Estimated by a model fitted to DFT

According to surrogate r2SCAN+rVV10, P-6m2 MoP (10-10) covered by P6/mmm La10Si8O3 (10-10) has a work of separation of 2.32 J/m².
At the surrogate r2SCAN+rVV10 level, Fm-3m MgS(100) on Fm-3m ZrO2(111) shows a work of separation of 0.56 J/m².
According to surrogate r2SCAN+rVV10, I-42d MgGeP2 (001) covered by Pnma GdScO3 (100) has a work of separation of 1.2 J/m².
At the surrogate r2SCAN+rVV10 level, Pmn2_1 Te2SO7 (010) covered by I4_1/amd MoB (001) (remark: this method failed a lab check: work of separation) shows a work of separation of 0.67 J/m².